Properties predicted by machine learning for known or invented materials.

compound, symmetry, system, theory, remark, result
ordered Sc2FeBiTe1.5Se1.5, "C2/m, No. 12", (131) slab, ML-r2SCAN meta-GGA, -, surface energy 0.37 J/m^2
non-crystalline Sn16.6In7.9Al7.6Mg5.7O62.2, -, -, ML-r2SCAN+rVV10, a learned potential made the glass, ΔEf -2.17 eV per atom
non-crystalline La19.6Sc15.7Si3.9O60.8, -, -, an ML model of a learned potential, -, mass density 5.05 g/cm3
BiPb3Te4, "Pm-3m, No. 221", -, ML-r2SCAN meta-GGA, -, plasma frequency ωp 4.44 eV
BaPdI4O12, "P1, No. 1", I vacancy defect, ML-r2SCAN with HSE06 band edges, further charges may be stable, (0/1-) defect level above the top of the valence band 1.57 eV
scandium diboride deposited on gallium phosphide (001), -, -, ML-r2SCAN meta-GGA, -, interface energy 0.73 J/m^2
VIr deposited on aluminum nitride (10-10), -, -, ML-r2SCAN meta-GGA, -, interface energy 2.55 J/m^2
TiScAs2, "R-3m, No. 166", -, ML-r2SCAN meta-GGA, -, plasma frequency ωp 3.80 eV
Rh2In, I4/mcm, "In and Rh on each other's sites, charge: 0", ML-r2SCAN meta-GGA, -, energy cost of swapping two nearby atoms 1.32 eV
amorphous Al0.8Ba0.2O1.4 on 4H-SiC, -, -, ML-r2SCAN with hybrid band edges, a learned potential made the glass; this method failed a lab check, ΔEc (Al0.8Ba0.2O1.4 minus 4H-SiC) 0.95 eV
bct In, -, dilute Ge dopant, ML-r2SCAN meta-GGA, -, ΔH_sol (elemental solute reference) 0.75 eV
"Al0.5625In0.4375As/Al0.5Ga0.5As0.4375Sb0.5625 interface, pseudomorphic on InP(001)", -, -, ML-HSE06 + spin-orbit coupling, this method failed a lab check, conduction band lineup (Al0.5Ga0.5As0.4375Sb0.5625 measured from In0.4375Al0.5625As) 0.43 eV